Estimates, from a fitted model

For each compound: ML-estimated band gap [eV]; ML-estimated atomic volume [Å³]; ML-estimated hardness [HV]; ML-estimated thermal conductivity κ [W/m·K]
Cl₅Hg₇InSe₆ 2.18 27.0 67 0.40
EuV₀.₉₆Co₀.₀₄O₄ (space group No. 141) 3.25 13.81 725 4.7
CsPTe₅Zr 0.94 35.8 159 0.61
HfS1.29Se0.71 (space group P-3m1) 1.65 23.3 251 5.9
CuDy₂O₆Pt 1.89 12.06 987 3.2
Li2Zn3CrNi2N6 1.26 10.58 735 5.0
Al₀.₃Ga₀.₇AgO₂ 2.60 11.91 757 5.0
EuCdSiS4 (space group Ama2) 2.65 23.4 247 1.4
AlZnAsO 1.97 16.65 571 4.6
CoLiS₈Sn₃ 1.32 20.9 303 1.5
Rb4Si4Ni2B6O21 4.67 12.41 865 2.8
Ga₃Hg₃Li₁₇S₂₀Sn₂ 2.84 19.38 209 1.2
Cl2O11S6 3.91 18.19 135 2.6
LiTmO2 6.18 12.42 531 5.2
I₆PbRb₄ 3.24 46.3 36.7 0.38
Ca1.8Sr0.2MnReO6 0.89 11.93 861 2.6
W₀.₂Se₀.₈Pb₂O₅ 3.59 16.29 201 1.0
Mg₀.₇₇Cd₀.₂₃Te 2.76 33.0 106 2.7
Ag₆BiSe₆ 0.56 23.2 79 0.23
CoGaO3 2.10 9.30 1598 9
Sb₂Te₂.₅₆Se₀.₄₄ 0.32 31.2 68 1.0
HoKHg₀.₇Cd₀.₃Se₃ 2.31 28.0 130 0.71
As₂CsRbSe₈ 1.89 31.4 87 0.59
CaZrO₀.₆₉S₂.₃₁ 2.48 19.56 400 2.1
GeLiO₄Pr 5.37 12.08 664 2.8
InAlZn2O5 3.59 11.44 793 11
B₃Br₃Ca₆Ce₂N₈ 2.92 17.76 473 3.3
ClK₃MoO₄ 4.65 20.6 131 1.4
LaBr2.8Cl0.2 5.37 31.0 83 0.8
NaAsSe₁.₉₂S₀.₀₈ 1.78 25.7 81 0.8
Br₉Rb₂RuSe 1.59 32.9 81 0.48
Ag₃Cs₂DyTe₄ 1.55 33.4 126 0.39